Estimates, from a fitted model

Take the ML-estimated band gap of SrCoSeO to be 1.31 eV.
The material of interest, Na2Cr3As3, has an ML-estimated Debye temperature θ_D of 225 K.